Estimates for ideal, clean interfaces

formula  method  remark  result
VNi3 (101) (I4/mmm)/CdTe (110) (F-43m) interface  estimated r²SCAN+rVV10  this method failed a lab check: work of separation  work of separation per unit area 2.2 J/m^2
NbIr (110) (P4/mmm)/SrZrO3 (110) (Pm-3m) interface  estimated r²SCAN+rVV10  this method failed a lab check: work of separation  work of separation per unit area 2.2 J/m^2
Zr3Te (100) (I-4)/VRh3 (100) (Pm-3m) interface  estimated r²SCAN+rVV10  -  work of separation per unit area 3.7 J/m^2
V2AlC (0001) (P6_3/mmc)/Sb (0001) (R-3m) interface  estimated r²SCAN+rVV10  -  work of separation per unit area 2.1 J/m^2
Pd (001) bonded to CaZrO3 (001)  estimated r²SCAN+rVV10  this method failed a lab check: a work of adhesion's change between two substrates  interface separation energy 1.4 J/m^2
P63/mmc Cd(10-10) on P6/mmm ScB2(10-11)  estimated r²SCAN+rVV10  -  work of separation per unit area 1.8 J/m^2
Pmmn Cu3Ge(001) on I41/amd Mo2N(001)  estimated r²SCAN+rVV10  -  work of separation per unit area 2.7 J/m^2
V6Si5 (110) (Ibam)/NbIr (101) (P4/mmm) interface  estimated r²SCAN+rVV10  -  work of separation per unit area 4.4 J/m^2